Estimated by a model fitted to DFT

At the estimated HSE06 hybrid DFT level, the Ge_{In}-Re_{Zn} complex in monoclinic IGZO (space group P2/m) (long-range-ordered alloy) shows an E_bind (E_F at midgap, energy released on pairing) of -0.76 eV.

According to ML-HSE06 hybrid DFT, the Hf_{Mo}-Se_{S} complex in molybdenite (molybdenum disulfide) (space group P6₃/mmc) has an E_bind (E_F at the CBM, energy released on pairing) of -0.01 eV.

According to ML-predicted HSE06 hybrid DFT, the Nb_{Hf}-Ti_{Hf} complex in monoclinic hafnium oxide has an E_bind (Nb_{Hf} (q = -1) + Ti_{Hf} (q = -2) → (Nb_{Hf}–Ti_{Hf}) (q = -3), energy released on pairing) of -0.35 eV.

At the estimated HSE06 hybrid DFT level, the As_{Hf}-Oᵢ complex in monoclinic ordered Hf₀.₅Zr₀.₅O₂ (space group Pc) (long-range-ordered alloy) shows an E_bind (As_{Hf} (q = +1) + Oᵢ (q = +1) → (As_{Hf}–Oᵢ) (q = +2), energy released on pairing) of 0.37 eV.

At the estimated HSE06 hybrid DFT level, the Hf_{La}-S_{O} complex in A-lanthanum oxide shows an E_bind (Hf_{La} (q = +1) + S_{O} (q = +2) → (Hf_{La}–S_{O}) (q = +3), energy released on pairing) of 0.51 eV.

According to ML-HSE06 hybrid DFT, the Nb_{Ga}-V_{Ga} complex in gallium nitride has an E_bind (Nb_{Ga} (q = +1) + V_{Ga} (q = -2) → (Nb_{Ga}–V_{Ga}) (q = -1), energy released on pairing) of 3.14 eV.

At the ML-HSE06 hybrid DFT level, Ta on Zr's site next to interstitial Co in monoclinic ZrO2 (space group P21/c) shows an E_bind (Ta_{Zr} (q = 0) + Coᵢ (q = 0) → (Ta_{Zr}–Coᵢ) (q = 0), energy released on pairing) of 0.37 eV.

At the ML-HSE06 hybrid DFT level, the B_{Al}-Ga_{Al} complex in theta-alumina shows an E_bind (neutral pair from neutral constituents, energy released on pairing) of 0.03 eV.